At the ML-r2SCAN+rVV10 shifted to the HSE06 gap level, H$_{13}$C$_{13}$N$_4$ClO$_8$ (space group No. 2) shows a direct absorption onset at α = 1 μm⁻¹ of 3.08 eV.